Estimates for ideal, clean interfaces

Q: What does ML-estimated r²SCAN+rVV10 give for orthorhombic Ag$_{2}$GeS$_{3}$(110) grown on cubic CsF(100)?
A: The work of separation is 0.26 J/m².

Task: estimate the ML-estimated r²SCAN+rVV10 result for cubic GaSb(111)A grown on wurtzite CuI(0001)B.
Answer: work of separation 0.85 J/m²

Q: What does ML-estimated r²SCAN+rVV10 give for Pm-3m ScAl3(110) on P-4m2 InGaAs2(001) [zincblende (100)] (remark: this method failed a lab check: work of separation)?
A: The work of separation is 1.72 J/m².

Task: estimate the ML-estimated r²SCAN+rVV10 result for P4/mmm TiAl(101) on P63mc CdSe(10-10) (remark: this method failed a lab check: work of separation).
Answer: work of separation 1.36 J/m²

Q: What does ML-estimated r²SCAN+rVV10 give for Pbam Ru5Si3(010) on P42/mbc SeO2(100) (remark: this method failed a lab check: work of separation)?
A: The work of separation is 0.93 J/m².

Q: What does ML-estimated r²SCAN+rVV10 give for orthorhombic Ru$_{5}$Si$_{3}$(100) grown on orthorhombic ZrSi(111)?
A: The work of separation is 3.88 J/m².

Q: What does ML-estimated r²SCAN+rVV10 give for Au(111) on Pb-ended PbTiO3(100) (tetragonal perovskite structure) (remark: this method failed a lab check: a work of adhesion's change between two substrates)?
A: The work of separation is 0.73 J/m².

Task: estimate the ML-estimated r²SCAN+rVV10 result for the Al$_{3}$Sc(111)/BaO-terminated cubic perovskite-type BaZrO$_{3}$(001) interface (remark: this method failed a lab check: a work of adhesion's change between two substrates).
Answer: work of separation 0.84 J/m²

Task: estimate the ML-estimated r²SCAN+rVV10 result for P6/mmm ScB2(0001) on Fm-3m MgS(100) (remark: this method failed a lab check: work of separation).
Answer: work of separation 1.49 J/m²

Task: estimate the ML-estimated r²SCAN+rVV10 result for B2 HoHg(110) grown on cubic RbCl(110) (remark: this method failed a lab check: work of separation).
Answer: work of separation 0.62 J/m²

Q: What does ML-estimated r²SCAN+rVV10 give for hexagonal Hf$_{5}$Ge$_{3}$(10-10) grown on trigonal Ag$_{2}$F(10-10)?
A: The work of separation is 3.57 J/m².

Q: What does ML-estimated r²SCAN+rVV10 give for tetragonal HgI$_{2}$(001) grown on tetragonal NaMgAs(001)?
A: The work of separation is 0.4 J/m².

Task: estimate the ML-estimated r²SCAN+rVV10 result for hexagonal Nb$_{4}$AlC$_{3}$(0001) grown on cubic HfO$_{2}$(111) (remark: this method failed a lab check: work of separation).
Answer: work of separation 1.86 J/m²

Task: estimate the ML-estimated r²SCAN+rVV10 result for tetragonal BaNb$_{4}$O$_{6}$(001) grown on tetragonal Nb$_{3}$B$_{2}$(100).
Answer: work of separation 2.3 J/m²

Q: What does ML-estimated r²SCAN+rVV10 give for cubic Laves phase YRh$_{2}$(111) grown on α-Ti$_{3}$AlC$_{2}$(0001)?
A: The work of separation is 3.81 J/m².

Task: estimate the ML-estimated r²SCAN+rVV10 result for cubic Co$_{2}$MnSi(111) grown on cubic GaAs(111)A (remark: this method failed a lab check: work of separation).
Answer: work of separation 2.69 J/m²

Q: What does ML-estimated r²SCAN+rVV10 give for cubic ZnTe(111)B grown on hexagonal CdS(0001)A?
A: The work of separation is 1.55 J/m².

Task: estimate the ML-estimated r²SCAN+rVV10 result for Cmcm ZrSi(010) on I41/amd WB(001).
Answer: work of separation 3.69 J/m²

Q: What does ML-estimated r²SCAN+rVV10 give for cubic Ni$_{3}$Ge(111) grown on body-centered cubic Ta(110)?
A: The work of separation is 4.81 J/m².

Task: estimate the ML-estimated r²SCAN+rVV10 result for Pm-3m LaPd3(110) on Fm-3m Ag(111).
Answer: work of separation 2.47 J/m²

Task: estimate the ML-estimated r²SCAN+rVV10 result for trigonal Pr$_{2}$O$_{2}$S(0001) grown on orthorhombic BaZnOS(011).
Answer: work of separation 0.76 J/m²

Task: estimate the ML-estimated r²SCAN+rVV10 result for Pnma TiSi(110) on I-4 Ni3P(110).
Answer: work of separation 2.87 J/m²

Q: What does ML-estimated r²SCAN+rVV10 give for body-centered cubic Mo(110) grown on tetragonal WSi$_{2}$(101)?
A: The work of separation is 4.33 J/m².

Task: estimate the ML-estimated r²SCAN+rVV10 result for cubic ZrMo$_{2}$(100) grown on monoclinic Ni$_{3}$Sn$_{4}$(001).
Answer: work of separation 3.27 J/m²